Estimates, from a fitted model

Columns: ML-estimated thermal conductivity [W/(m K)]; ML-estimated formation enthalpy [eV/atom]
OReS: 18.8 -1.00
Mg₄GdB₃O₁₀: 3.36 -3.12
Er₂Fe₂Lu₂Si₆O₂₁: 4.79 -3.20
Na2SrGeSe4: 1.10 -1.25
NbVSn: 5.8 -0.22
PdNiSb: 24.6 -0.38
CsYF₄: 1.89 -3.98
DyCe₄Al₈: 7.1 -0.51
CuMoSe₄: 2.70 -0.39
Sc₂Sn₂O₇: 3.26 -2.85
Y₀.₉₉Nd₀.₀₁VO₄: 9.4 -3.20
Zr0.9Ti0.1CoSb: 11.9 -0.77
Ta₂O₂(Mn₂O₅)(MnO₃)₂ (Pc): 6.8 -2.31
NaEuP: 2.24 -1.05
Cs5Gd3H2Se3O5: 0.88 -2.18
NaGaS₂: 3.50 -1.18
CuH6C4N2O2F2: 2.04 -0.59
InZrS: 11.7 -1.21
Ta₄SnTe₄ (Pbam): 1.50 -0.34
SnSb₂Se₆: 1.11 -0.28
Zn₀.₈Cd₀.₂Sb: 2.22 -0.08
RbCaCl₃: 1.56 -2.62
Sr2.95Sn0.05CaS4: 4.58 -2.42
Ba₂AgTeO₆: 1.98 -1.98
AgCoS2: 3.50 -0.39
Fe₃Ni₂₀P₆: 6.5 -0.40
CsScSe₂: 1.39 -1.84
NaGaSe₂: 1.62 -1.02
RbZnO: 2.17 -1.33
Sc₄SbTe₄: 5.7 -1.35
Sr₁₂GeS₃O₂₀: 1.47 -2.82
La₃GaO₆: 2.80 -3.42